Read every value below as a machine-learned estimate of what the stated method would give, not as a calculation or measurement. Some random noise has been added.

Estimated total binding energy (fully separated minus clustered, neutral charge states throughout) for the vacancy-dopant cluster Sb2SnV in silicon (ML-estimated HSE06): 4.23 eV.
Modelling an interstitial Na atom added to a complex of one vacancy and two Mg on adjoining lattice sites in silicon (remark: all defects neutral) with ML-estimated HSE06, one finds that the interstitial trapping energy is 2.0 eV.
Entry for the Ni_Si substitutional defect and C at a site normally held by Si in adjacent positions in the SiGe, ordered as zinc blende (the real alloy is random) lattice: ML-estimated HSE06 pair binding energy (neutral charge states, negative if unbound) = 0.07 eV.
With ML-estimated HSE06, the defect-pair binding energy (all species neutral, positive for attraction) for Ni substituting for Ge directly beside a single Al atom replacing Ge in Ge (Fd-3m) is 0.28 eV.
The ML-estimated HSE06 number for the defect-defect binding energy of the first-neighbour pair formed by Zn substituting for Ge and a substitutional Ti atom in germanium (remark: all defects neutral) is about 0.25 eV.
